A fitted model's guesses for known or invented materials (not first-principles results).

Q: What does ML-r²SCAN+rVV10 give for KMgF3(110) covered by Au(001) (remark: this method failed a lab check)?
A: The W_sep is 0.5 J m⁻².

Task: estimate the ML-r²SCAN+rVV10 result for Fe(110) on MgWO4(−111) (wolframite structure) (remark: this method failed a lab check).
Answer: W_sep 1.4 J m⁻²

Task: estimate the ML-r²SCAN+rVV10 result for B-terminated NbB2(0001) covered by Ir(001) (remark: this method failed a lab check).
Answer: W_sep 5.2 J m⁻²

Q: What does ML-r²SCAN+rVV10 give for Na(110) on Ta2O5(110) (B-type pentoxide structure) (remark: this method failed a lab check)?
A: The W_sep is 1.2 J m⁻².